crystal & method & remark & unrelaxed work of separation [J/m²] \\
\hline
crystalline Hf gate electrode on HfSiO4 & ML-r²SCAN & a learned potential made the glass & 3.13 \\
PtTi gate electrode on HfSiO4 & ML-r²SCAN & a learned potential made the glass & 2.17 \\
Ru3Ga on amorphous HfO2 & ML-r²SCAN & a learned potential made the glass & 1.57 \\
TaAl on amorphous ZrO2 & ML-r²SCAN & a learned potential made the glass & 2.38 \\
crystalline NbRu gate electrode on HfSiO4 & ML-r²SCAN & a learned potential made the glass & 2.26 \\
Ta3Re gate electrode on HfSiO4 & ML-r²SCAN & a learned potential made the glass & 2.29 \\
crystalline VW gate electrode on SiO2 & ML-r²SCAN & a learned potential made the glass & 2.28 \\
crystalline Nb3TiN4 gate electrode on Al2O3 & ML-r²SCAN & a learned potential made the glass & 1.22 \\
crystalline NbZrN2 gate electrode on SiO2 & ML-r²SCAN & a learned potential made the glass & 0.79 \\
Pt3Tl on amorphous Al2O3 & ML-r²SCAN & a learned potential made the glass & 0.67 \\
Ti3Ru gate electrode on HfO2 & ML-r²SCAN & a learned potential made the glass & 3.76 \\
CoOs gate electrode on Al2O3, interfacial oxygen 7 nm⁻² & ML-r²SCAN & a learned potential made the glass & 1.53 \\
Ni3Sc on amorphous ZrO2 with 4.5 O/nm² between them & ML-r²SCAN & a learned potential made the glass & 3.96 \\
Co3Pb on amorphous HfO2 with 4.5 O/nm² between them & ML-r²SCAN & a learned potential made the glass & 1.71 \\
crystalline PdRe gate electrode on HfO2, interfacial oxygen 7 nm⁻² & ML-r²SCAN & a learned potential made the glass & 2.19 \\
Ag3Hf gate electrode on HfO2 & ML-r²SCAN & a learned potential made the glass & 1.61 \\